Estimates, from a fitted model

ML-estimated thermal conductivity [W/(cm K)]
BeGeP2 0.56
In4Tm3Li3Ba4Se16 0.0077
FeYSeO 0.0287
Co0.8Cu1.2O 0.171
Cs2Te3 0.0059
Y5Si1.89Ge1.11 0.0174
BiCdCu 0.334
TeH2NaF5 0.0090